Machine-learning estimates, not calculations

ML-HSE06 hybrid DFT gives As_Si–As_C in 4H-carborundum an association energy (energy cost of separating the pair) for p-type limit, E_F = E_v of -0.53 eV.
surrogate HSE06 hybrid DFT gives Sb_Si–F_O in alpha-quartz silicon(IV) oxide an association energy (energy cost of separating the pair) for F_O⁻ + Sb_Si⁻ ⇌ (F_O-Sb_Si)²⁻ of 0.93 eV.
ML-predicted HSE06 hybrid DFT predicts that Kᵢ–Cuᵢ in cubic yttrium sesquioxide (Ia3̄) has an association energy (energy cost of separating the pair) for Cuᵢ²⁺ + Kᵢ⁺ ⇌ (Cuᵢ-Kᵢ)³⁺ of -0.44 eV.
ML-predicted HSE06 hybrid DFT predicts that Kᵢ–N_O in baddeleyite-type hafnium(IV) oxide has an association energy (energy cost of separating the pair) for N_O⁺ + Kᵢ⁺ ⇌ (N_O-Kᵢ)²⁺ of 0.07 eV.
surrogate HSE06 hybrid DFT predicts that As on In's site next to interstitial Na in zinc-blende InP (F-43m) has an association energy (energy cost of separating the pair) for n-type limit, E_F = E_c of 0.37 eV.
ML-HSE06 hybrid DFT gives C on N's site next to Lu on B's site in BN (F-43m) an association energy (energy cost of separating the pair) for C_N⁰ + Lu_B⁰ ⇌ (C_N-Lu_B)⁰ of 0.67 eV.
ML-predicted HSE06 hybrid DFT gives Feᵢ–Mo_W in 2H-tungsten(IV) selenide an association energy (energy cost of separating the pair) for Mo_W⁰ + Feᵢ⁺ ⇌ (Mo_W-Feᵢ)⁺ of -0.05 eV.
surrogate HSE06 hybrid DFT gives Mo_In–La_In in bixbyite diindium trioxide (Ia3̄) an association energy (energy cost of separating the pair) for La_In⁰ + Mo_In²⁺ ⇌ (La_In-Mo_In)²⁺ of 0.17 eV.